Approximate values: calculated results with some random noise added.

The value we adopt for the approximate r²SCAN 3D migration energy Em (upper bound) of As hopping between interstitial positions in titanium oxide TiO2 (#136, rutile, charge state +5) (remark: The test that the top is a first-order saddle didn't settle) is 1.64 eV.
What does approximate r²SCAN give for the energy of the highest saddle point for an impurity jump of diffusion of O-site N via O vacancies in tin oxide SnO2 (#136, rutile, charge state +1)? 1.87 eV.
Modelling substitutional Tl on Ge or Si sites at the Ge/Si0.25Ge0.75(001) interface (1.59×10¹⁴ cm⁻²) (remark: the alloy is an ordered stand-in) with approximate r²SCAN, one finds that the energy of segregation from the germanium interior to the interface is -0.02 eV.
For the charge-state transition level (+3/+2) referenced to the VBM for the vacancy–P complex (Vac_Si–P_Si) in zircon-type ZrSiO4 (remark: the host may rearrange around P_Si–v_Si(+3); P_Si–v_Si(+3) has rearranged away from the named sites; the host may rearrange around P_Si–v_Si(+2); P_Si–v_Si can rearrange into a lower defect; a lower state of P_Si–v_Si(+2) may be missing; a lower state of P_Si–v_Si(+3) may be missing), the approximate PBE0 value is about 0.88 eV.
For phosphorus occupying the nitrogen site at the boundary between the In0.25Ga0.75N layer and the underlying GaN(0001) (2.85×10¹⁴ cm⁻²), approximate r²SCAN gives the E_seg (relative to bulk GaN) as about -0.43 eV.
The predicted pairing energy for Fermi energy at the conduction band edge (energy cost of separating the pair) for the B–B complex (B_C–B_C) in C (#227), using approximate HSE, is about -2.3 eV.
When RuAl(110)/monolayer GaS is treated with approximate r2SCAN+rVV10, the unrelaxed W_sep is 0.85 J/m².
